Approximate values from a learned model (not simulated directly)

Within ML-r2SCAN with HSE06 band edges, the O-terminated diamond(001)/BaSi interface (remark: this method failed a lab check) is found to have an n-type barrier height of 3.28 eV.
Within ML-HSE06, monoclinic Ga7GeAs3S4 in Pm is found to have an estimated band gap of 1.67 eV.
the tetragonal Ni3P(110)/orthorhombic ScAlN2(110) [wurtzite (10-10)] interface was studied in ML-r2SCAN+rVV10 with HSE06 band edges (remark: this method failed a lab check), where its n-type barrier height equals 2.19 eV.
Cu and Ga on each other's sites in CuGa3 in P42/mnm (charge: 0) was studied in ML-r2SCAN, where its energy cost of swapping two nearby atoms equals 0.53 eV.
Within ML-r2SCAN, Bi3Ba/a-HfO2 (remark: a learned potential made the glass) is found to have an ideal work of separation with unrelaxed surfaces of 1.40 J/m^2.
A phosphorus-for-germanium substitution in triclinic Al4Ge9SiO26 in P-1 was studied in ML-DD-RSH-CAM (remark: further charges may be stable), where its donor level (+/0) above E_v equals 5.88 eV.
Within ML-r2SCAN+rVV10 with HSE06 band edges, monolayer Bi2Te3 on Sb(01-12) (remark: this method failed a lab check) is found to have an n-type barrier height of -0.62 eV.
orthorhombic MgCuAl4 in Cmcm was studied in ML-r2SCAN, where its shear modulus of elasticity equals 43.0 GPa.
Within ML-r2SCAN, an isolated Mg impurity in hexagonal Ni in P6/mmm is found to have an impurity solution energy relative to its pure element of -0.07 eV.
the single-layer phosphorene/TaS2 interface was studied in ML-r2SCAN+rVV10 with HSE06 band edges (remark: this method failed a lab check), where its n-type barrier height equals 1.36 eV.
Te6Se94 glass was studied in an ML model of a learned potential, where its density ρ equals 4.19 g/cc.
Within ML-r2SCAN+U, the (40-1) surface of UGa4WO12 in C2/m is found to have an IP of 7.73 eV.
the TiN(001)/La2SiO5(−101) interface was studied in ML-r2SCAN+rVV10 with HSE06 band edges, where its n-type barrier height equals 1.77 eV.
TlO_x-inserted amorphous SiO2/HfO2 at a cation dose of 3.6×10¹⁴ cm⁻² was studied in ML-r2SCAN (remark: a learned potential made the glass; this method failed a lab check; the HfO2 is largely crystalline), where its threshold-voltage change (ΔV_TH) equals -1.157 V.
amorphous As98Sc2 oxynitride with 7% N was studied in an ML model of a learned potential, where its density ρ equals 3.62 g/cc.
Within ML-r2SCAN, the (001) surface of TlIrS3 in Pnma is found to have a surface energy of 0.27 J/m^2.